Calculated results with some random noise added

Formula, Space group, System, Method, Remark, Result
m-hafnium dioxide, -, N-Si pair (N_i–Si_Hf), approximate DFT-HSE06, the host may rearrange around Si_Hf–N_i(-3), transition level above valence band (-1/-3) 3.8 eV
HZO, "Pc, monoclinic", "Y-Al pair (Y_Hf–Al_Zr), alloy with ordered site occupancy", approximate DFT-HSE06, -, transition level above valence band (0/-2) 1.35 eV
gallium(III) arsenide, -, vacancy-N pair (v_As–N_As), approximate DFT-HSE06, N_As–v_As can rearrange into a lower defect, transition level above valence band (+1/-1) 1 eV
aluminum nitride, -, Si-Ca pair (Si_Al–Ca_Al), approximate DFT-HSE06, at or just beyond a band edge in HSE06, transition level above valence band (0/-2) 6.53 eV
silicon, -, Na-Au pair (Na_i–Au_Si), approximate DFT-HSE06, -, transition level above valence band (0/-1) 0.57 eV
gallium(III) nitride, -, vacancy-C pair (v_Ga–C_N), approximate DFT-HSE06, C_N–v_Ga(+4) can rearrange into a lower defect; C_N–v_Ga(+2) can rearrange into a lower defect; C_N–v_Ga can rearrange into a lower defect, transition level above valence band (+4/+2) 0.26 eV
C, Fd-3m, Ge on C's site next to Sn on C's site, approximate DFT-HSE06, Ge_C–Sn_C(+1) may not be converged; Ge_C–Sn_C(0) may not be converged, transition level above valence band (+1/0) 1.47 eV
rhombohedral lanthanum aluminum oxide, -, La vacancy defect, approximate DFT-HSE06, -, transition level above valence band (+2/+1) 0.37 eV